Estimated by a model fitted to DFT

Compound	Method	Remark	Interfacial work of separation [J m⁻²]
I4/mmm NbGa3(101) on Cmcm ScGe2(010)	ML-estimated r²SCAN+rVV10	-	2.5
orthorhombic NiB(010) deposited on orthorhombic SrNbO3(010)	ML-estimated r²SCAN+rVV10	-	2.3
Ce(001) on LaInO3(100) (orthorhombic perovskite structure)	ML-estimated r²SCAN+rVV10	this method failed a lab check: a work of adhesion's change between two substrates	2.8
hexagonal TiSe(10-10) deposited on cubic OsSi(100)	ML-estimated r²SCAN+rVV10	this method failed a lab check: work of separation	2.7
tetragonal In(101) deposited on tetragonal TiGa3(001)	ML-estimated r²SCAN+rVV10	-	1.9
Pt(111)/BeO(10−10) stack	ML-estimated r²SCAN+rVV10	this method failed a lab check: a work of adhesion's change between two substrates	0.8
hexagonal Dy(10-10) deposited on cubic PtIn2(111)	ML-estimated r²SCAN+rVV10	-	2.4
In(101)/La2SiO5(100) stack	ML-estimated r²SCAN+rVV10	this method failed a lab check: a work of adhesion's change between two substrates	0.7
TiN(001)/Ta2O5(110) stack	ML-estimated r²SCAN+rVV10	this method failed a lab check: a work of adhesion's change between two substrates	1.6
I4/mmm NbGa3(001) on Pnma MoO3(100)	ML-estimated r²SCAN+rVV10	this method failed a lab check: work of separation	2
P-4m2 InGaSb2(100) [zincblende (110)] on I4/mmm Pr2O2Te(103)	ML-estimated r²SCAN+rVV10	-	0.6
Fm-3m Au(111) on P42/mnm TaO2(110)	ML-estimated r²SCAN+rVV10	-	1.3